Machine-learning estimates, not calculations

Compound; Symmetry; Case; Functional; Result
diamond-cubic Ge; Fd-3m; S on Ge's site next to interstitial Cr; ML-estimated HSE06; binding energy Eb for S_Ge (q = 0) + Cr_i (q = +1) -> (S_Ge-Cr_i) (q = +1) (positive means attraction) 1.27 eV
indium phosphide (InP); -; aluminum-gallium pair (AlIn–GaIn); ML-predicted HSE06; binding energy Eb for neutral pair from neutral constituents (positive means attraction) -0.04 eV
hafnon (hafnium silicate); -; aluminum-cadmium pair (AlHf–CdSi); ML-estimated HSE06; binding energy Eb for Al_Hf (q = -1) + Cd_Si (q = 0) -> (Al_Hf-Cd_Si) (q = -1) (positive means attraction) 1.14 eV
rhombohedral LAO; R-3c; bromine-hafnium pair (BrO–HfAl); ML-predicted HSE06; binding energy Eb for Br_O (q = +3) + Hf_Al (q = +1) -> (Br_O-Hf_Al) (q = +4) (positive means attraction) -0.33 eV
tetragonal zirconium silicate (ZrSiO4); I41/amd; scandium-strontium pair (ScZr–SrSi); ML-estimated HSE06; binding energy Eb for Fermi energy at the valence band edge (positive means attraction) 0.64 eV
α-aluminum oxide; R-3c; lithium-phosphorus pair (LiAl–PO); ML-HSE06; binding energy Eb for Li_Al (q = 0) + P_O (q = +5) -> (Li_Al-P_O) (q = +5) (positive means attraction) 5.8 eV
aluminum nitride (AlN); -; gallium-iron pair (Ga_Al–Fe_i); estimated HSE06; binding energy Eb for Ga_Al (q = 0) + Fe_i (q = 0) -> (Ga_Al-Fe_i) (q = 0) (positive means attraction) 0.11 eV
zincblende SiGe; -; hydrogen-selenium pair (HGe–SeSi), an ordered alloy; surrogate HSE06; binding energy Eb for H_Ge (q = -1) + Se_Si (q = +1) -> (H_Ge-Se_Si) (q = 0) (positive means attraction) 1.23 eV